A fitted model's guesses (not calculations)

When the indium monoselenide monolayer/vanadium ditelluride interface is calculated with ML-r2SCAN+rVV10 with HSE06 band edges (remark: this method failed a lab check), the Schottky barrier Φn is 0.78 eV.
When the bismuth telluride monolayer/ruthenium(0001) interface is calculated with ML-r2SCAN+rVV10 with HSE06 band edges (remark: this method failed a lab check), the Schottky barrier Φn is -0.72 eV.
When the arsenene monolayer/lead(111) interface is calculated with ML-r2SCAN+rVV10 with HSE06 band edges (remark: this method failed a lab check), the Schottky barrier Φn is 0.59 eV.
When monolayer PtSe2 on Ag(100) is calculated with ML-r2SCAN+rVV10 with HSE06 band edges (remark: this method failed a lab check), the Schottky barrier Φn is 0.75 eV.
When the α-In2Se3 monolayer (octahedral indium down)/nickel ditelluride interface is calculated with ML-r2SCAN+rVV10 with HSE06 band edges (remark: this method failed a lab check), the Schottky barrier Φn is -0.33 eV.
We ran ML-r2SCAN+rVV10 with HSE06 band edges on monolayer phosphorene on 1T-TaSe2 (remark: this method failed a lab check) and found that its Schottky barrier Φn is 1.11 eV.
When the molybdenum ditelluride monolayer/molybdenum(110) interface is calculated with ML-r2SCAN+rVV10 with HSE06 band edges (remark: this method failed a lab check), the Schottky barrier Φn is 0.65 eV.
We ran ML-r2SCAN+rVV10 with HSE06 band edges on monolayer GaS on TiN(110) (remark: this method failed a lab check) and found that its Schottky barrier Φn is 0.87 eV.